Surrogate-model predictions

Crystal	Theory	Work of separation [J/m²]
TaNi₂(112) deposited on CoPt(100)	estimated r²SCAN+rVV10	5